{"formula": "PdNiTi6", "sg": "P4mm", "xc": "ML-DFT (r2SCAN)", "visible transmittance T_vis at a film thickness of 10 nm [%]": 23.2}
{"formula": "Pd3CuLa4", "sg": "Pmm2", "xc": "ML-DFT (r2SCAN)", "visible transmittance T_vis at a film thickness of 10 nm [%]": 33.3}
{"formula": "CuSe (copper(II) selenide)", "sg": "F-43m", "xc": "ML-DFT (r2SCAN)", "visible transmittance T_vis at a film thickness of 10 nm [%]": 84.6}
{"formula": "Re2Te2S", "sg": "P2_1/m", "xc": "ML-DFT (r2SCAN)", "visible transmittance T_vis at a film thickness of 10 nm [%]": 33.8}
{"formula": "Ni3Zn2NbGe7", "sg": "Ima2", "xc": "ML-DFT (r2SCAN)", "visible transmittance T_vis at a film thickness of 10 nm [%]": 17.6}
{"formula": "Zr3RhPtAuAl3", "sg": "P-6", "xc": "ML-DFT (r2SCAN)", "visible transmittance T_vis at a film thickness of 10 nm [%]": 19.3}
{"formula": "YAu6Sn", "sg": "C2/m", "xc": "ML-DFT (r2SCAN)", "visible transmittance T_vis at a film thickness of 10 nm [%]": 23.3}
{"formula": "Mn3Mg2Ge10Te10", "sg": "Cm", "xc": "ML-r²SCAN+rVV10", "visible transmittance T_vis at a film thickness of 10 nm [%]": 24.9}
{"formula": "Ba2YCu9", "sg": "R-3m", "xc": "ML-DFT (r2SCAN)", "visible transmittance T_vis at a film thickness of 10 nm [%]": 34.7}
{"formula": "Pt2Pd2Ca", "sg": "C2/m", "xc": "ML-DFT (r2SCAN)", "visible transmittance T_vis at a film thickness of 10 nm [%]": 23.5}
{"formula": "Zn4SrBa3", "sg": "P4/mmm", "xc": "ML-DFT (r2SCAN)", "visible transmittance T_vis at a film thickness of 10 nm [%]": 35.9}
{"formula": "Ge6NdSe3S2", "sg": "C2/m", "xc": "ML-r²SCAN+rVV10", "visible transmittance T_vis at a film thickness of 10 nm [%]": 24.6}
{"formula": "Sc5SiS5", "sg": "Pmma", "xc": "ML-DFT (r2SCAN)", "visible transmittance T_vis at a film thickness of 10 nm [%]": 50.3}
{"formula": "W6Pb2Fe2InMn", "sg": "P4/mmm", "xc": "ML-DFT (r2SCAN)", "visible transmittance T_vis at a film thickness of 10 nm [%]": 17.1}
{"formula": "ZnZr5As2", "sg": "I4/mcm", "xc": "ML-DFT (r2SCAN)", "visible transmittance T_vis at a film thickness of 10 nm [%]": 30.6}
{"formula": "Mg3Y", "sg": "P6_3/mmc", "xc": "ML-DFT (r2SCAN)", "visible transmittance T_vis at a film thickness of 10 nm [%]": 31.0}
{"formula": "YbAlB4", "sg": "Pbam", "xc": "ML-DFT (r2SCAN)", "visible transmittance T_vis at a film thickness of 10 nm [%]": 39.4}
{"formula": "NbPdO4", "sg": "P-3m1", "xc": "ML-r²SCAN+U", "visible transmittance T_vis at a film thickness of 10 nm [%]": 67.3}
{"formula": "Y3Pd4As4", "sg": "Immm", "xc": "ML-DFT (r2SCAN)", "visible transmittance T_vis at a film thickness of 10 nm [%]": 30.2}
{"formula": "Hf4Mg2Cu3Ir3Rh", "sg": "I4/mmm", "xc": "ML-DFT (r2SCAN)", "visible transmittance T_vis at a film thickness of 10 nm [%]": 29.7}
{"formula": "Rh4Sc4Y3", "sg": "Immm", "xc": "ML-DFT (r2SCAN)", "visible transmittance T_vis at a film thickness of 10 nm [%]": 28.9}
{"formula": "Ga3NiZr4", "sg": "Pmm2", "xc": "ML-DFT (r2SCAN)", "visible transmittance T_vis at a film thickness of 10 nm [%]": 32.4}
{"formula": "Au3Co", "sg": "Pmmn", "xc": "ML-DFT (r2SCAN)", "visible transmittance T_vis at a film thickness of 10 nm [%]": 24.4}
{"formula": "CaY2Si3Au6", "sg": "P3", "xc": "ML-DFT (r2SCAN)", "visible transmittance T_vis at a film thickness of 10 nm [%]": 25.2}
{"formula": "Au6Pd5Cu10Al9Sc15", "sg": "R-3m", "xc": "ML-DFT (r2SCAN)", "visible transmittance T_vis at a film thickness of 10 nm [%]": 29.2}
{"formula": "In3MgPd12", "sg": "P4/mmm", "xc": "ML-DFT (r2SCAN)", "visible transmittance T_vis at a film thickness of 10 nm [%]": 20.0}
{"formula": "GaZn2Rh4V", "sg": "P4/mmm", "xc": "ML-DFT (r2SCAN)", "visible transmittance T_vis at a film thickness of 10 nm [%]": 13.2}
{"formula": "Bi4Ag5Se4S5", "sg": "I4/mmm", "xc": "ML-r²SCAN+rVV10", "visible transmittance T_vis at a film thickness of 10 nm [%]": 30.2}
{"formula": "SrPd5Si3", "sg": "Cmcm", "xc": "ML-DFT (r2SCAN)", "visible transmittance T_vis at a film thickness of 10 nm [%]": 30.5}
{"formula": "Pt6CuFe", "sg": "P-6m2", "xc": "ML-DFT (r2SCAN)", "visible transmittance T_vis at a film thickness of 10 nm [%]": 16.4}
{"formula": "Zn4TaZr", "sg": "F-43m", "xc": "ML-DFT (r2SCAN)", "visible transmittance T_vis at a film thickness of 10 nm [%]": 27.0}
{"formula": "ZnPtBa6", "sg": "R-3m", "xc": "ML-DFT (r2SCAN)", "visible transmittance T_vis at a film thickness of 10 nm [%]": 53.8}